Machine-learning estimates, not calculations

diamond (C), nearest-neighbor Mg(C)–Se(C) pair | surrogate HSE06 (remark: shallow levels aren't counted) | trap depth Ec − Et (+1/0): 3.7 eV